Surrogate-model predictions for materials that may not exist:

Formula & Symmetry & System & Theory & Remark & Result \\
\hline
I4/mcm Zr2Si(211) on P63/mmc Ru(10-10) & - & - & ML-r2SCAN+rVV10 & this method failed a lab check & separation work 4.99 J/m2 \\
Be$_2$Al$_3$PN$_6$ & P31m & (11$\bar{2}$0) surface, from the bulk band edges & ML-HSE06 hybrid DFT & - & IP 6.56 eV \\